Formula; Symmetry; Case; Method; Result
C4 Cr1 Ta2 Y1; #63; (112) facet; ML-r2SCAN meta-GGA; surface formation energy 1.9 J/m2
amorphous Sb13Si7Te55Se25; -; -; an ML model of a learned potential; mass density (ρ) 5.2 g/cm3